Machine-learning estimates, not calculations

We ran surrogate HSE06 on the 1NN complex of Ga occupying one Hf site with one Sc atom in place of a host Hf atom in HfZrO4 (Pc) (an ordered alloy) (remark: shallow levels aren't counted) and found that its ε(-2/-4) referenced to the valence band edge is 5.41 eV.
When a complex of Mn replacing a Ga atom and a Na atom occupying a Ga site in wurtzite GaN is calculated with ML-estimated HSE06, the binding energy with the Fermi level at mid-gap is 0.62 eV.
When Li substituting for Zr next to Y substituting for Si in zircon-type ZrSiO4 is calculated with ML-predicted HSE06, the energy gain upon Li_Zr(-2) + Y_Si(-1) → Li_Zr–Y_Si(-3) is 0.51 eV.
We ran estimated HSE06 on a V_Al vacancy next to an extra, interstitial Fe atom in sapphire (Al2O3) (remark: shallow levels aren't counted) and found that its +1/0 charge-state transition energy above the VBM is 1.82 eV.